# Approximate values from a learned model for real and hypothetical materials (not first-principles results)

We ran ML-r2SCAN meta-GGA on Tb₄SnC₂S [P-6m2, No. 187] and found that its ρλ is 38.9 ×10⁻¹⁶ Ω m².
When HfSi [Cmcm] is calculated with ML-r2SCAN meta-GGA, the ρλ is 23.1 ×10⁻¹⁶ Ω m².
We ran ML-r2SCAN meta-GGA on Zr₃Ti₃WAs₂ [P-62m, No. 189] and found that its ρλ is 23.6 ×10⁻¹⁶ Ω m².
When Mn₄Zn₂CoPt₃ [P4/mmm, No. 123] is calculated with ML-r2SCAN meta-GGA, the ρλ is 17.8 ×10⁻¹⁶ Ω m².
We ran ML-r2SCAN meta-GGA on ordered FeGa₀.₅Al₀.₅ [Pm-3m, No. 221] and found that its ρλ is 13.3 ×10⁻¹⁶ Ω m².
We ran ML-r2SCAN meta-GGA on La₄Pd₃In [Pmm2, No. 25] and found that its ρλ is 20.6 ×10⁻¹⁶ Ω m².
When La2Bi2SeS [I4mm] is calculated with ML-r2SCAN meta-GGA, the ρλ is 29.9 ×10⁻¹⁶ Ω m².
We ran ML-r2SCAN meta-GGA on Pd₇Sn [Ima2, No. 46] and found that its ρλ is 12.6 ×10⁻¹⁶ Ω m².
We ran ML-r2SCAN meta-GGA on La3Ga2Au2Ge4 [Immm] and found that its ρλ is 26.7 ×10⁻¹⁶ Ω m².
We ran ML-r2SCAN meta-GGA on Mg₂TiNiPd₃As₄ [Pm, No. 6] and found that its ρλ is 43.5 ×10⁻¹⁶ Ω m².
When Nb₄FeSi₅W₂ [P6₃/mmc, No. 194] is calculated with ML-r2SCAN meta-GGA, the ρλ is 22.5 ×10⁻¹⁶ Ω m².
We ran ML-r2SCAN meta-GGA on Ba₆Cu₃Hf [P2₁/c, No. 14] and found that its ρλ is 57.4 ×10⁻¹⁶ Ω m².
We ran ML-r2SCAN meta-GGA on TaNb₆Rh₅ [Cmmm, No. 65] and found that its ρλ is 9.6 ×10⁻¹⁶ Ω m².
We ran ML-r2SCAN meta-GGA on KMo₆N₉ [P-62m, No. 189] and found that its ρλ is 36.9 ×10⁻¹⁶ Ω m².
When Er₄SiTe₃ [Cmmm, No. 65] is calculated with ML-r2SCAN meta-GGA, the ρλ is 24.9 ×10⁻¹⁶ Ω m².
When La3Cu3Ge2Pd2Pt [Cmmm] is calculated with ML-r2SCAN meta-GGA, the ρλ is 21.1 ×10⁻¹⁶ Ω m².
When Cu4Au3Ga2 [C2/m] is calculated with ML-r2SCAN meta-GGA, the ρλ is 10.1 ×10⁻¹⁶ Ω m².
When PdCr₃P₆ [R-3, No. 148] is calculated with ML-r2SCAN meta-GGA, the ρλ is 38.3 ×10⁻¹⁶ Ω m².
We ran ML-r2SCAN meta-GGA on Sc₃Ag₂Al [P4/mmm, No. 123] and found that its ρλ is 15.2 ×10⁻¹⁶ Ω m².
When Ti3V13 [Amm2] is calculated with ML-r2SCAN meta-GGA, the ρλ is 9.0 ×10⁻¹⁶ Ω m².
We ran ML-r2SCAN meta-GGA on Ag₃Cu₃Ga₂ [Cmcm, No. 63] and found that its ρλ is 11.8 ×10⁻¹⁶ Ω m².
When ordered Ba₀.₅Ca₀.₅Ge₂ [Cm, No. 8] is calculated with ML-r2SCAN meta-GGA, the ρλ is 144 ×10⁻¹⁶ Ω m².
When Pt₆Zn₅P [C2/m, No. 12] is calculated with ML-r2SCAN meta-GGA, the ρλ is 14.9 ×10⁻¹⁶ Ω m².
We ran ML-r2SCAN meta-GGA on Hf₂AgIn₃ [P4/mmm, No. 123] and found that its ρλ is 15.4 ×10⁻¹⁶ Ω m².
We ran ML-r2SCAN meta-GGA on CaMg2Au9 [Immm] and found that its ρλ is 15.8 ×10⁻¹⁶ Ω m².
We ran ML-r2SCAN meta-GGA on Mg₄NiAg₂In [R-3m, No. 166] and found that its ρλ is 11.9 ×10⁻¹⁶ Ω m².
We ran ML-r2SCAN meta-GGA on Ba₂Zn₃Al [Cm, No. 8] and found that its ρλ is 24.7 ×10⁻¹⁶ Ω m².
When La3Y2Sc5In10 [Pnma] is calculated with ML-r2SCAN meta-GGA, the ρλ is 36.1 ×10⁻¹⁶ Ω m².
When LaFe₂SiP [I4mm, No. 107] is calculated with ML-r2SCAN meta-GGA, the ρλ is 32.6 ×10⁻¹⁶ Ω m².
When Fe₃B₄ [Immm, No. 71] is calculated with ML-r2SCAN meta-GGA, the ρλ is 15.9 ×10⁻¹⁶ Ω m².
When ZrMn₆Co₂Si₂B₄ [P-42m, No. 111] is calculated with ML-r2SCAN meta-GGA, the ρλ is 31.0 ×10⁻¹⁶ Ω m².
When MnNb₁₅O₁₁ [P4/mmm, No. 123] is calculated with ML-r2SCAN meta-GGA, the ρλ is 20.0 ×10⁻¹⁶ Ω m².